Note: every value here is a machine-learned estimate of the named method's result; none was calculated or measured. Some random noise has been added.

With estimated DFT (r2SCAN), the interface segregation energy (referenced to the dopant inside the semiconductor, negative if the best interface site attracts it) for substitutional Se at the boundary between SiGe(110) and a film of Ir2Si (remark: an idealized interface) is -1.64 eV.
Going by estimated hybrid DFT (HSE06), the pairing energy for neutral defects (energy released on pairing) for the Ni-S pair (Ni$_\text{i}$–S$_\text{i}$) in gallium(III) antimonide should be 1.42 eV.
Applied to a layer of In(101) on a substrate of VC(001) with Mg at a dose of 7.0e14 cm^-2 sandwiched between them (remark: this method has passed no lab check, and failed one on pairs that react), estimated r2SCAN+rVV10 gives the relaxed adhesion energy (work per area to split the interface, minimized over which surface keeps the impurity) as about 1.77 J/m2.
For the binding energy (neutral defects, energy cost of separating the pair) for the Pt–Mg complex (Pt_i–Mg_Sn) in tetragonal SnO, the estimated hybrid DFT (HSE06) value is 0.21 eV.
The short answer is that the estimated hybrid DFT (HSE06) binding energy (positive if they attract) (between neutral defects) for the (Zr_C–O_i) defect complex in diamond (carbon) is 2.7 eV.
In the estimated hybrid DFT (HSE06) description of substitutional Co adjacent to substitutional Ta in Ge, the binding energy of the complex for neutral pair from neutral constituents (> 0 is attractive) is 2.0 eV.
Entry for substitutional Li complexed with substitutional Sb in germanium: estimated hybrid DFT (HSE06) binding energy E$_b$ (neutral pair from neutral constituents, energy released on pairing) = about 1.48 eV.
